Q: What does ML-r2SCAN+rVV10 give for AgGaSSe (#9) (at a temperature of 300 K)?
A: The lattice thermal conductivity κl in the c direction is 0.68 W m-1 K-1.

Task: estimate the ML-r2SCAN result for Ba4Au3In (#123).
Answer: absorptance averaged over the solar spectrum in the opaque limit 43.1 %